According to ML-DFT-HSE06, rhombohedral Ni2InSnO6 (R3) has an electronic contribution to the dielectric constant of 5.97.
According to ML-r²SCAN+rVV10 and PBEsol+U, tetragonal RbYTe4 (P4/nbm) has an electronic contribution to the dielectric constant of 9.7.
At the ML-HSE06, on the structure from r²SCAN level, triclinic Na2Cd2SiGeAs4 (P-1) shows an ε_∞ (HSE06) of 9.3.
According to ML-DFT-HSE06, monoclinic PbFe2F8 (C2) has an electronic contribution to the dielectric constant of 2.73.
According to ML-DFT-HSE06, monoclinic AgAlSi2O6 (C2/c) has an electronic contribution to the dielectric constant of 2.65.
At the ML-r²SCAN+U and HSE06 level, monoclinic sodium holmium fluoride (C2/c) shows an electronic contribution to the dielectric constant of 2.15.
According to ML-DFT-r2SCAN, BaNb2O6 (P21/c) has an electronic contribution to the dielectric constant of 4.79.
At the ML-DFT-r2SCAN level, Hg2VClO7 (Pc) shows an electronic part of the relative permittivity at the r²SCAN level of 4.05.
At the ML-DFT-HSE06 level, PaCu3Hg3O8 (P21) shows an electronic contribution to the dielectric constant of 5.10.
At the ML-DFT-r2SCAN level, monoclinic Na3GaS3 (P21/c) shows an electronic part of the relative permittivity at the r²SCAN level of 3.68.
At the ML-DFT-HSE06 level, monoclinic NaLiGd2S4 (Pm) shows an electronic contribution to the dielectric constant of 4.96.
According to ML-DFT-HSE06, tetragonal BeDy2S4 (I-42d) has an electronic contribution to the dielectric constant of 6.57.
At the ML-DFT-HSE06 level, monoclinic Sr2Ca2NbIn2SbO12 (P21/c) shows an electronic contribution to the dielectric constant of 3.90.
According to ML-DFT-r2SCAN, tetragonal potassium tetrafluoroborate (P4/nmm) has an electronic contribution to the dielectric constant of 1.86.
According to ML-r²SCAN and PBEsol+U, rhombohedral Mn4Al4Cr6GeS17 (R-3m) has an electronic contribution to the dielectric constant of 9.8.
At the ML-DFT-r2SCAN level, trigonal Lu2CdO4 (P-3m1) shows an electronic part of the relative permittivity at the r²SCAN level of 4.21.
According to ML-DFT-r2SCAN, Al4InGaP6 (Ccce) has an electronic part of the relative permittivity at the r²SCAN level of 7.96.
According to ML-r²SCAN and r²SCAN+rVV10, orthorhombic BaCaMgSbAs (Cmc21) has an electronic contribution to the dielectric constant of 8.5.
At the ML-HSE06, on the structure from r²SCAN+rVV10 level, Si2SnC7 (P21) shows an ε_∞ (HSE06) of 7.14.
According to ML-DFT-r2SCAN, orthorhombic K2BiPO6 (Pmc21) has an electronic part of the relative permittivity at the r²SCAN level of 3.12.
According to ML-DFT-HSE06, rhombohedral MgZr(SO4)3 (R3c) has an electronic contribution to the dielectric constant of 2.43.
At the ML-DFT-r2SCAN level, tetragonal Hf3Ni4Bi2Sb2 (I-42m) shows an electronic contribution to the dielectric constant of 18.9.
At the ML-DFT-r2SCAN level, tetragonal SrCaSi (P4/nmm) shows an electronic part of the relative permittivity at the r²SCAN level of 12.0.
At the ML-r²SCAN and r²SCAN+rVV10 level, orthorhombic ScGa2Cu4SbTe4S4 (Pmn21) shows an electronic contribution to the dielectric constant of 10.5.
At the ML-DFT-r2SCAN level, cubic Ta3Ir4Sn2Sb3 (P-43m) shows an electronic part of the relative permittivity at the r²SCAN level of 16.8.
According to ML-DFT-r2SCAN, hexagonal GeW2S6 (P-62m) has an electronic part of the relative permittivity at the r²SCAN level of 9.7.
According to ML-r²SCAN and r²SCAN+rVV10, NaLi3Be4As2P2 (P21/c) has an electronic contribution to the dielectric constant of 7.45.
At the ML-DFT-HSE06 level, tetragonal Mg2Mn3Al10Te20 (I-42m) shows an electronic contribution to the dielectric constant of 6.55.
According to ML-DFT-HSE06, K2SeS4 (Pnma) has an electronic contribution to the dielectric constant of 3.91.
At the ML-DFT-HSE06 level, CsSmSnSe4 (P212121) shows an electronic contribution to the dielectric constant of 5.11.
According to ML-DFT-r2SCAN, rhombohedral Bi3O4Cl (R3m) has an electronic contribution to the dielectric constant of 5.32.
At the ML-DFT-r2SCAN level, orthorhombic Ba2ZnMoO6 (Pmc21) shows an electronic part of the relative permittivity at the r²SCAN level of 4.86.